Machine-learning estimates for known or invented materials (not first-principles results)

[ML-r2SCAN with HSE06 band edges] ScGa/AlP(001) stack (remark: this method failed a lab check): Schottky barrier Φn = 0.31 eV
[ML-r2SCAN with HSE06 band edges] YSb/GaN(10-10) stack (remark: this method failed a lab check): Schottky barrier Φn = 0.89 eV
[ML-r2SCAN with HSE06 band edges] LaCu2 on β-Ga2O3(001) (remark: this method failed a lab check): Schottky barrier Φn = -0.05 eV
[ML-r2SCAN with HSE06 band edges] ZrCu5 on InP(110) (remark: this method failed a lab check): Schottky barrier Φn = 0.20 eV
[ML-r2SCAN with HSE06 band edges] NiSi2/6H-SiC(0001) stack (remark: this method failed a lab check): Schottky barrier Φn = 0.82 eV
[ML-r2SCAN with HSE06 band edges] Ta2Co/N-terminated diamond(111) stack (remark: this method failed a lab check): Schottky barrier Φn = 1.72 eV
[ML-r2SCAN with HSE06 band edges] HfMo2 on 3C-SiC(001) (remark: this method failed a lab check): Schottky barrier Φn = 0.42 eV
[ML-r2SCAN with HSE06 band edges] RhGe/Si(100) stack, with Te segregated at the interface (remark: this method failed a lab check): Schottky barrier Φn = 0.45 eV
[ML-r2SCAN with HSE06 band edges] IrSn2/diamond(111) stack (remark: this method failed a lab check): Schottky barrier Φn = 4.24 eV
[ML-r2SCAN with HSE06 band edges] Sc5Si3/diamond(100) stack (remark: this method failed a lab check): Schottky barrier Φn = 3.96 eV
[ML-r2SCAN with HSE06 band edges] YPt2/O-terminated diamond(110) stack (remark: this method failed a lab check): Schottky barrier Φn = 3.77 eV
[ML-r2SCAN with HSE06 band edges] YGa2/AlGaSb2(110) stack (remark: this method failed a lab check): Schottky barrier Φn = 0.37 eV